tetragonal Ce₂MgSi₂ (cerium magnesium silicide) (space group P4/mbm)
functional: ML-GGA-PBEsol
resistivity at 300 K: 70 μΩ cm

hexagonal Al₃Te₃Os₂Rh₃ (space group P6₃/mmc)
functional: ML-PBEsol+SOC
resistivity at 300 K: 48 μΩ cm

Li2N2Cl (space group R-3m)
functional: ML-r2SCAN meta-GGA
resistivity at 300 K: 55 μΩ cm

K2BeC6H3 (space group P-3c1)
functional: ML-r2SCAN meta-GGA
resistivity at 300 K: 13.6 μΩ cm